# A fitted model's guesses for materials that may not exist

crystal  space group  functional  electronic part of the relative permittivity (εel)
YPd2F11  I4/mcm  ML-HSE06  2.87
SrInAlTe4  P4/nbm  ML-r²SCAN and r²SCAN+rVV10  7.36